crystal  theory  remark  result
junction between In0.4375Al0.5625As0.25P0.75 and Si0.78125Ge0.1875Sn0.03125, strained to GaAs (001)  ML-HSE06 + spin-orbit coupling  this method failed a lab check  valence band offset (In0.4375Al0.5625As0.25P0.75 relative to Si0.78125Ge0.1875Sn0.03125) -0.64 eV
junction between GaAs and In0.25Al0.75As0.3125P0.6875, strained to Ge0.875Sn0.125 (110)  ML-HSE06 + spin-orbit coupling  this method failed a lab check  valence band offset (GaAs relative to In0.25Al0.75As0.3125P0.6875) 0.66 eV
junction between ZnMgTe (Zn content 43.75%) and InAlSb (In content 12.5%), strained to CdSe0.4375Te0.5625 (001)  ML-HSE06 + spin-orbit coupling  this method failed a lab check  valence band offset (Zn0.4375Mg0.5625Te relative to In0.125Al0.875Sb) -0.91 eV
junction between AlGaAs (Al content 75%) and AlAsP (P content 62.5%), strained to InP (001)  ML-HSE06 + spin-orbit coupling  this method failed a lab check  valence band offset (Al0.75Ga0.25As relative to AlAs0.375P0.625) 0.27 eV